Estimated by a model fitted to DFT

Formula, Space group, Case, Theory, Remark, Result
rutile GeO2, P42/mnm, Ga on Ge's site next to In on Ge's site, ML-estimated HSE06 hybrid DFT, -, "binding energy of the complex ((Ga_{Ge}-In_{Ge})⁻¹ from Ga_{Ge}⁻¹ + In_{Ge}⁰, energy released on pairing) 0.19 eV"
anatase TiO2, -, vanadium interstitial complexed with nitrogen incorporated on the oxygen sublattice, ML-estimated HSE06 hybrid DFT, shallow levels aren't counted, acceptor ionization energy (-1/0) 3.59 eV
sapphire (Al2O3), -, sodium–manganese defect pair (NaAl–MnAl), surrogate HSE06 hybrid DFT, shallow levels aren't counted, Ec − ε(-3/-2) 3.37 eV
3C-GaP, -, zinc–zinc defect pair (ZnGa–ZnGa), ML-HSE06 hybrid DFT, -, "binding energy of the complex (neutral pair from neutral constituents, energy released on pairing) 0.04 eV"